# Approximate values from a learned model for known or invented materials

Formula  Space group  System  Theory  Remark  Result
Cs<sub>3</sub>Sb  P6<sub>3</sub>/mmc, No. 194  tin at the antimony position, in the growth environment that most promotes this defect  ML-r2SCAN+rVV10 with HSE06 band edges  further charges may be stable  formation energy with Fermi level in mid gap 0.38 eV
Sr3La8Mg10Al3Rh9  C2/m  -  ML-r²SCAN  -  plasma frequency 2.27 eV
Sm4Si2O7Te3  I41/amd  (101) surface, from the bulk band edges  ML-r²SCAN  4f levels left out  ionization energy 4.98 eV
Sr<sub>3</sub>Al<sub>2</sub>As<sub>4</sub>  C2/c, No. 15  -  an ML model of an optimally tuned hybrid with spin-orbit coupling  -  estimated band gap 2.01 eV
SrPdPtSb<sub>2</sub>  P2<sub>1</sub>/c, No. 14  (001) slab  ML-r2SCAN+rVV10  -  work function 4.02 eV
Hf<sub>2</sub>TeS<sub>6</sub>  C2/m, No. 12  magnesium at the hafnium position  ML-DD-RSH-CAM  further charges may be stable  transition level above valence band (0/-1) 0.17 eV
amorphous SiO<sub>2</sub>/HfO<sub>2</sub> gate stack with 50% Y–50% Mg oxide dipole layer  -  -  ML-r²SCAN  a learned potential made the glass; this method failed a lab check; the HfO2 is largely crystalline  threshold shift -0.382 V
Y<sub>3</sub>NbO<sub>4</sub>S<sub>3</sub>  P-1, No. 2  -  ML-r²SCAN  -  electron effective mass 1.95 electron masses